Within ML-r2SCAN+rVV10, a-SbSeS (atomic ratio Sb:Se:S = 41:21:38) (remark: a learned potential made the glass) is found to have a mass density of 4.5 g/cm³.
The (011) surface of Lu6PdCl10 in P-1 was studied in ML-DFT (r2SCAN), where its γ_surf equals 0.2 J m-2.
Interstitial Cl in RbCdCl3 in Pnma was studied in ML-hybrid DFT (HSE06) (remark: further charges may be stable), where its donor level (1+/0) above E_v equals 1.9 eV.
The Ca_Ta–Ta_Ca double antisite in hexagonal CaTaGe3 in P6_3/mmc (charge: 0) was studied in ML-DFT (r2SCAN), where its defect formation energy E_form of a closely spaced antisite pair equals 3.0 eV.
hexagonal Ta5Ga4 in P6_3/m was studied in ML-PBEsol + SOC, where its electrical resistivity at 300 K equals 56 μΩ-cm.
Within an ML model of a learned potential, amorphous Y59Al32Ta9 oxide is found to have a mass density of 4.9 g/cm³.
Within ML-r2SCAN+rVV10, rhombohedral InSb3Te2Se2 in R-3m is found to have an estimated band-gap energy of 0.0 eV.
monoclinic Mg2InSnPt3 in P2_1/c was studied in ML-DFT (r2SCAN), where its free-carrier plasma frequency equals 4.8 eV.
a-Si22.3La15.5O51N11.2 was studied in an ML model of a learned potential, where its mass density equals 4.4 g/cm³.
Within ML-HSE06 + SOC, the InAs0.25P0.75–Hg0.0625Cd0.9375Se heterointerface, strained to GaP0.125Sb0.875 (001) (remark: this method failed a lab check) is found to have a hole barrier from InAs0.25P0.75 into Hg0.0625Cd0.9375Se of 0.4 eV.
A (01-12) slab of rhombohedral Ba2SeO in R-3m (from the bulk band edges) was studied in ML-hybrid DFT (HSE06), where its ionization energy equals 4.2 eV.
CoFeP metallic glass (atomic ratio Co:Fe:P = 48:42:10) was studied in ML-DFT (r2SCAN) (remark: a learned potential made the glass), where its mass density equals 7.9 g/cm³.
Sr2(CN2)I2 in C2/m was studied in ML-DFT (r2SCAN), where its CBM effective mass equals 0.5 m₀.
O-site F in monoclinic Li2PbO2 in C2/c was studied in an ML model of the study of a defect (r2SCAN, against HSE06's band edges, with one trapped carrier's self-interaction removed) (remark: further charges may be stable), where its E_f(defect) at E_F = (E_V + E_C)/2 for the most favorable chemical potentials equals 0.4 eV.
Within ML-DFT (r2SCAN), monoclinic AlRhO3 in C2/m is found to have an incompressibility of 199 GPa.
Within ML-r2SCAN+U, CaTiSn(PO4)3 in R3c is found to have a CBM effective mass of 0.6 m₀.